Machine-learning estimates, not calculations

Calculations on a Sb dopant on a Ga site complexed with a Si dopant on a Ga site (Sb_Ga–Si_Ga) in hexagonal GaN with ML-estimated HSE06 yield an E_bind (Sb_Ga^{2+} + Si_Ga^{+} + e⁻ ⇌ (Sb_Ga–Si_Ga)^{2+}, positive means attraction) of -0.56 eV. Calculations on an In dopant on an Al site complexed with a Zn dopant on an Al site (In_Al–Zn_Al) in w-AlN with estimated HSE06 yield an E_bind (In_Al^{0} + Zn_Al^{-} ⇌ (In_Al–Zn_Al)^{-}, positive means attraction) of -0.02 eV. With ML-predicted r²SCAN, we obtain for diffusion of the N_O-V_O complex in monoclinic HfO2 in P2_1/c, monoclinic (charge state +3) a migration barrier of 1.96 eV. Calculations on an Al dopant on a C site complexed with a Li interstitial (Al_C–Li_i) in 3C-SiC in F-43m, cubic with ML-predicted HSE06 yield an E_bind (n-type limit, EF = Ec, positive means attraction) of 0.93 eV. With estimated HSE06, we obtain for a Fe dopant on a Si site complexed with a Ga dopant on a Si site (Fe_Si–Ga_Si) in α-quartz SiO2 an E_bind (Fe_Si^{0} + Ga_Si^{0} ⇌ (Fe_Si–Ga_Si)^{0}, positive means attraction) of 1.02 eV. With ML-estimated HSE06, we obtain for an Ag dopant on a Zn site complexed with a W dopant on a Ga site (Ag_Zn–W_Ga) in InGaZnO4 in P2/m, monoclinic (modeled as an ordered alloy) an E_bind (n-type limit, EF = Ec, positive means attraction) of 0.45 eV. Calculations on C on O's site next to Cd on Al's site in α-Al2O3 in R-3c with ML-estimated HSE06 yield an E_bind (C_O^{4+} + Cd_Al^{-} ⇌ (C_O–Cd_Al)^{3+}, positive means attraction) of 3.19 eV. With ML-HSE06, we obtain for a substitutional Sb dopant complexed with a substitutional Se dopant (Sb_Si–Se_Si) in diamond cubic Si (remark: shallow levels aren't counted) a (+/0) donor level above the valence band of 1.02 eV. With ML-HSE06, we obtain for diffusion of the I_As-V_As complex in zinc-blende AlAs in F-43m, cubic (charge state +3) a migration barrier of 2.61 eV. Calculations on W migration by the interstitial mechanism in ZrO2 in P21/c (monoclinic, charge +1) with ML-r²SCAN yield a migration barrier of 2.85 eV. Calculations on a Nb dopant on a Zn site complexed with a H interstitial (Nb_Zn–H_i) in zincite (ZnO) with ML-estimated HSE06 yield an E_bind (EF = Ev + Eg/2, positive means attraction) of -1.18 eV.